In place of calculations or measurements, all entries below give a machine-learned model's estimate of what the named method would yield. Some random noise has been added.

We consider an extra Fe atom between lattice sites at the interface of Si(001) with an overlayer of amorphous Al0.6Ti0.4O1.7 (remark: an idealized interface; a learned potential made the glass), for which the surrogate r2SCAN interface segregation energy is about -0.09 eV.
For one Mn atom in an interstitial position at an interface site in the amorphous Zr0.8Sc0.2O1.9/Ge(001) stack (remark: an idealized interface; a learned potential made the glass), surrogate r2SCAN gives the interfacial dopant segregation energy as about -1.3 eV.
Evaluating the interfacial segregation energy for a single Mn interstitial located at the Si(001)/MoN boundary (remark: an idealized interface) with surrogate r2SCAN gives -0.7 eV.
In this work, the segregation energy per dopant atom for interstitial Au at the boundary between Si(001) and a film of V3Ge (relaxed from COD 1538974) (remark: an idealized interface) at the surrogate r2SCAN level is about -3.4 eV.
Surrogate r2SCAN puts the interface segregation energy for Ni at an interstitial site at the buried interface of CaGe2-covered Si(111) (remark: an idealized interface) at -0.6 eV.
Entry for the Al_i defect at the junction of amorphous HfO2 and Ge(001) (remark: an idealized interface; a learned potential made the glass): surrogate r2SCAN solute segregation energy (energy with the dopant at its preferred interface site less that with it in the semiconductor) = about -5.5 eV.
If you need the interfacial segregation energy (energy at the preferred interface site, taking the semiconductor interior as zero) for the Na interstitial at the interface between Os and Si(001) (remark: an idealized interface), surrogate r2SCAN gives -1.8 eV.
Surrogate r2SCAN minimum segregation energy (interface minus semiconductor interior, at the most favourable site) for interstitial W at the plane of contact between amorphous Ga0.9Al0.1O1.5 and Si(001) (remark: an idealized interface; a learned potential made the glass): -0.29 eV.
For F at an interstitial site placed at the ZrSi2 (C49)-on-SiGe(001) interface (remark: an idealized interface), the surrogate r2SCAN minimum segregation energy (interface minus semiconductor interior, at the most favourable site) is -1.6 eV.
The predicted dopant segregation energy for the Hf interstitial at an interface site in the WSi2/Si(001) stack (remark: an idealized interface), using surrogate r2SCAN, is about -3.0 eV.
What does surrogate r2SCAN give for the segregation energy (dopant energy at the best interface site minus that inside the semiconductor) of an extra Ru atom between lattice sites at an interface site in the CaSi (CrB type)/Si(110) stack (remark: an idealized interface)? -1.8 eV.
The entry for one Be atom in place of a host Si atom at the Ca (fcc)/SiGe(110) interface (remark: an idealized interface) records the surrogate r2SCAN bulk-to-interface segregation energy as about -0.96 eV.
In the surrogate r2SCAN description of an interstitial Ta atom at the interface that Ge(110) forms with HfAl3 (remark: an idealized interface), the segregation energy per dopant atom is -2.24 eV.
The entry for one Ru atom in an interstitial position at the junction of VN and Si(111) (remark: an idealized interface) records the surrogate r2SCAN energy of segregation (dopant at the optimal interface site minus dopant in the semiconductor) as -0.5 eV.
